Machine-learning estimates, not calculations

We ran surrogate r2SCAN+rVV10 on P63/mmc V2AlC(0001) on P42/mnm TiO2(100) (remark: this method failed a lab check: work of separation) and found that its interfacial work of separation is 2.7 J m-2.